Estimated by a model fitted to DFT

| Formula | Space group | Case | Method | Remark | +7/+5 ionization level above the VBM [eV] |
|---|---|---|---|---|---|
| monoclinic HfO2 | P21/c | Al on Hf's site next to Te on O's site | ML-estimated HSE06 | shallow levels aren't counted | 0.59 |